Predictions of a model fitted to DFT for materials that may not exist (not first-principles results).

Ba2 Sr1 Te3 (P-3m1); ML-r2SCAN+rVV10; vibrational free energy F_vib at T = 298 K -71 meV atom⁻¹
As1 Ba1 Bi1 O5 (P-1); ML-r2SCAN; vibrational free energy F_vib at T = 298 K 20 meV atom⁻¹
Hf1 O6 Sb1 Y1 (P-31c); ML-r2SCAN+U; vibrational free energy F_vib at T = 298 K 41 meV atom⁻¹
Ba3 O9 Tm4 (R32); ML-r2SCAN; vibrational free energy F_vib at T = 298 K 3 meV atom⁻¹